Surrogate-model predictions

Hf3Si2(110) (P4/mbm) with a Ti2C(110) (Fd-3m) overlayer by surrogate r2SCAN+rVV10 => work of separation 4.4 J/m²